Surrogate-model predictions

Formula, Space group, System, Method, "Association energy (Be_Hf⁻ + Be_Hf⁻ -> (Be_Hf-Be_Hf)²⁻, positive = bound) [eV]"
Hf1 O2, "Pca2_1, No. 29", Be–Be complex (Be_Hf–Be_Hf), estimated HSE06, 1.19